Approximate values from a learned model

According to ML-r²SCAN+rVV10, the Ga₂S₅ bilayer (remark: this method failed a lab check) has a reversible work of separation per unit interface area of 0.294 J m-2.